Estimates, from a fitted model

ML-estimated electrical resistivity [μΩ cm]:
Ho2ZrAg2Ge3, 64
CaCu1.86P1.7As0.3, 44.7
Na3NdO2, 36.9
TmTi2Ga2N, 75
Mo0.9Ta0.1, 7.4
Co5(SiSb)2, 94
NaCo2Se2, 263
Ti0.8Zr0.2Sb2, 94
Sc3Si, 149
FeBiPd2, 72
Ti4Cd2O, 102